Task: estimate the ML-r²SCAN+rVV10 with HSE06 band edges result for the interface between Sn(100) and LaPO4(001) (monazite structure).
Answer: Ec − EF at the interface 3.18 eV

Q: What does ML-r²SCAN+rVV10 with HSE06 band edges give for the interface between Rh(001) and CaMoO4(001) (scheelite structure)?
A: The Ec − EF at the interface is 1.03 eV.

Q: What does ML-r²SCAN+rVV10 with HSE06 band edges give for Fe(110) on AlN(11−20) (wurtzite structure)?
A: The Ec − EF at the interface is 2.76 eV.

Q: What does ML-r²SCAN+rVV10 with HSE06 band edges give for RuAl(110) on Si3N4(10−10) (α-silicon nitride structure)?
A: The Ec − EF at the interface is 3.95 eV.

Task: estimate the ML-r²SCAN+rVV10 with HSE06 band edges result for the interface between Al(111) and LaScO3(010) (orthorhombic perovskite structure).
Answer: Ec − EF at the interface 2.16 eV

Q: What does ML-r²SCAN+rVV10 with HSE06 band edges give for the interface between CoAl(110) and KCl(110) (rock salt structure)?
A: The Ec − EF at the interface is 2.63 eV.

Task: estimate the ML-r²SCAN+rVV10 with HSE06 band edges result for the interface between Fe(110) and ZrO2(101) (tetragonal zirconia structure).
Answer: Ec − EF at the interface 1.64 eV

Task: estimate the ML-r²SCAN+rVV10 with HSE06 band edges result for the interface between Sn(100) and LaScO3(001) (orthorhombic perovskite structure).
Answer: Ec − EF at the interface 2.28 eV

Task: estimate the ML-r²SCAN+rVV10 with HSE06 band edges result for the interface between Ni(111) and CaMoO4(112) (scheelite structure).
Answer: Ec − EF at the interface 0.77 eV

Task: estimate the ML-r²SCAN+rVV10 with HSE06 band edges result for the interface between Sr(111) and WO3(001) (monoclinic tungsten trioxide structure).
Answer: Ec − EF at the interface 0.05 eV

Q: What does ML-r²SCAN+rVV10 with HSE06 band edges give for Cr(110) on LaScO3(010) (orthorhombic perovskite structure)?
A: The Ec − EF at the interface is 2.22 eV.

Q: What does ML-r²SCAN+rVV10 with HSE06 band edges give for the interface between Ta(110) and Ta3N5(110) (pseudobrookite structure)?
A: The Ec − EF at the interface is 0.28 eV.

Q: What does ML-r²SCAN+rVV10 with HSE06 band edges give for the interface between Rh(111) and CaTiO3(100) (orthorhombic perovskite structure)?
A: The Ec − EF at the interface is 0.44 eV.

Q: What does ML-r²SCAN+rVV10 with HSE06 band edges give for the interface between TiAl(101) and SiO2(001) (α-cristobalite structure)?
A: The Ec − EF at the interface is 2.76 eV.

Task: estimate the ML-r²SCAN+rVV10 with HSE06 band edges result for the interface between Rh(001) and ZnTiO3(10−14) (ilmenite structure).
Answer: Ec − EF at the interface 1.76 eV

Q: What does ML-r²SCAN+rVV10 with HSE06 band edges give for the interface between AgMg(110) and Bi2O3(010) (bismite structure)?
A: The Ec − EF at the interface is 0.89 eV.

Task: estimate the ML-r²SCAN+rVV10 with HSE06 band edges result for the interface between Rh(111) and ZrSiO4(101) (zircon structure).
Answer: Ec − EF at the interface 3.47 eV

Q: What does ML-r²SCAN+rVV10 with HSE06 band edges give for Au(111) on Ca-ended CaZrO3(010) (orthorhombic perovskite structure)?
A: The Ec − EF at the interface is 3.02 eV.

Q: What does ML-r²SCAN+rVV10 with HSE06 band edges give for the interface between Al(001) and KCl(001) (rock salt structure)?
A: The Ec − EF at the interface is 3.18 eV.

Task: estimate the ML-r²SCAN+rVV10 with HSE06 band edges result for the interface between Cu3Au(111) and BaO-terminated BaZrO3(001) (cubic perovskite structure).
Answer: Ec − EF at the interface 2.09 eV

Task: estimate the ML-r²SCAN+rVV10 with HSE06 band edges result for CuAu(101) on SrF2(111) (fluorite structure).
Answer: Ec − EF at the interface 3.95 eV

Task: estimate the ML-r²SCAN+rVV10 with HSE06 band edges result for the interface between Cu3Au(111) and Al2SiO5(101) (andalusite structure).
Answer: Ec − EF at the interface 3.01 eV

Q: What does ML-r²SCAN+rVV10 with HSE06 band edges give for the interface between CuZn(110) and CaTiO3(100) (orthorhombic perovskite structure)?
A: The Ec − EF at the interface is 0.22 eV.

Q: What does ML-r²SCAN+rVV10 with HSE06 band edges give for the interface between Sb(0001) and ZrO2(001) (tetragonal zirconia structure)?
A: The Ec − EF at the interface is 1.40 eV.